According to ML-DFT-HSE06, Ba4Sr6Te5Pb5Se10 (I4/mmm, tetragonal) has an estimated band gap Eg of 1.2 eV.

According to ML-DFT-r2SCAN, Rh9Sn10Ti3Hf6Ce4 (P4/mmm, tetragonal) has a ΔEf of -0.8 eV atom⁻¹.

At the ML-DFT-r2SCAN level, a (210) slab of GaTi4 (P213, cubic) shows a work function Φ of 3.8 eV.

At the ML-r2SCAN+rVV10 with HSE06 band edges level, the Zn (0001)–WSe2 monolayer interface (remark: this method failed a lab check) shows a Schottky barrier to the conduction band of 0.7 eV.

At the ML-r2SCAN+rVV10 level, Pm-3n Nb3Pt(100) on I41/amd Sn(100) (remark: this method failed a lab check) shows an ideal work of separation (W_sep) of 2.9 J/m^2.

According to an ML model of the study of adsorption in HSE06+D4 (starting from r2SCAN+rVV10's structures), a (100) slab of Au4Ca4B3 (C2/c, monoclinic) has an oxygen adsorption energy E_ads at the HSE06-D4 level of -1.7 eV.

According to ML-DFT-r2SCAN, IrLa2Si6 (Cmmm, orthorhombic) has a Drude plasma energy ħΩ_p of 3.8 eV.

At the ML-r2SCAN+rVV10 level, Na2SbAsTe4 (P2/m, monoclinic) shows a hole effective mass mp* of 0.6 m_0.